Estimates, from a fitted model

Columns: ML-estimated band-gap energy [eV]; ML-estimated total thermal conductivity [W/(m K)]
CsPb2Cl0.7Br4.3: 3.74 0.285
Tl4CdF6: 3.90 0.61
GeFe(PbO3)2: 2.40 2.22
Li4ZnGe2Se6: 2.36 1.22
NaCr6TlSe10: 0.75 1.46
Hg0.08Te0.09Pb0.92Se0.91: 0.28 0.73
AgSmGeS4: 2.55 0.81
SnH5CI1.7Br1.3N2: 1.85 1.07
Co2TeMoO7: 2.85 1.60
Ho2ZnRuO6: 1.17 2.47
KTa3(IrO6)2: 1.59 3.17
SnH5CI2.23Br0.77N2: 1.76 1.06
K2Si3.2Ge0.8O9 [P6_3/m]: 6.67 2.75
Ba3Sb2: 0.81 0.95
Co0.8Mn0.2O: 2.97 6.9
Ti0.73Ni0.27S2 [I41/amd]: 0.37 3.16
AgGaAs2O6: 3.37 2.13
Zr2InSe4N: 1.25 1.67
Zr0.005Ga1.995O3: 4.95 13.2
BiGaSe3: 1.26 0.75
Li0.97Cu0.03MgVO4: 2.83 3.50
CsPbI2.67Br0.33: 1.87 0.230
TlScAs2S6: 1.91 0.85
Ba5In4Se4O7: 2.17 2.03
BaBAlCl2O3: 7.06 2.27
Li2Ga2SnSe0.1S5.9: 3.06 2.24
VH2Br3O11: 2.90 1.44
K2.7Rb0.3B6ClO10: 6.84 2.20
RbEuCl4: 3.10 1.30
NaAl0.9Ga0.1Te2O6: 4.37 1.72
Ge0.2Si0.8O2: 7.33 4.09
Rb2Si2Mg3S8: 4.22 1.25